Machine-learning estimates, not calculations

Task: estimate the estimated HSE06 result for In on Zr's site next to N on O's site in monoclinic ZrO2 (space group P21/c) (remark: shallow levels aren't counted).
Answer: energy of the +1/-2 transition above the valence band top 2.14 eV

Q: What does ML-HSE06 give for Y replacing a Ga atom beside Mn at a Ga site in wurtzite GaN (space group P63mc) (remark: shallow levels aren't counted)?
A: The transition level above valence band (+1/0) is 0.88 eV.

Task: estimate the surrogate HSE06 result for Be on Zr's site next to interstitial O in HfZrO4 (space group Pc) (an ordered alloy) (remark: shallow levels aren't counted).
Answer: position of the -2/-4 level above the VBM 2.71 eV

Task: estimate the estimated HSE06 result for substitutional Sr on the Si site next to the Mg_Si substitutional defect in α-quartz SiO2 (remark: shallow levels aren't counted).
Answer: -2/-4 level relative to the VBM 5.06 eV

Q: What does estimated HSE06 give for La on Al's site next to Lu on Al's site in α-Al2O3 (remark: shallow levels aren't counted)?
A: The (+1/0) level measured from the valence band maximum is 0.94 eV.

Task: estimate the ML-HSE06 result for O on N's site next to interstitial vanadium (V, which isn't a vacancy) in h-BN (space group P63/mmc) (remark: shallow levels aren't counted).
Answer: ε(3+/2+) − Ev 1.12 eV

Task: estimate the ML-estimated HSE06 result for a complex of Na on the Hf sublattice and the Li interstitial at nearest-neighbour separation in HfO2 (space group Pca21) (remark: shallow levels aren't counted).
Answer: thermodynamic -2/-4 level above the valence band 6.05 eV

Task: estimate the ML-estimated HSE06 result for a complex of Al in place of one Mg atom and interstitial C in rock-salt MgO (remark: shallow levels aren't counted).
Answer: thermodynamic +5/+3 level above the valence band 1.07 eV

Task: estimate the ML-estimated HSE06 result for a single S atom replacing Si next to the Cu interstitial in silicon (remark: shallow levels aren't counted).
Answer: thermodynamic +1/0 level above the valence band 0.83 eV

Task: estimate the ML-predicted HSE06 result for a vacancy left by a missing Ge atom adjacent to one N atom in an interstitial position in SiGe, ordered as zinc blende (the real alloy is random) (remark: shallow levels aren't counted).
Answer: ε(-1/-2) referenced to the valence band edge 1.02 eV

Q: What does ML-estimated HSE06 give for an oxygen vacancy beside molybdenum at a gallium site in β-Ga2O3 (remark: shallow levels aren't counted)?
A: The +2/+1 ionization level above the VBM is 2.34 eV.

Task: estimate the ML-estimated HSE06 result for S on C's site next to interstitial Mn in 3C-SiC (remark: shallow levels aren't counted).
Answer: +4/+3 level relative to the VBM 0.01 eV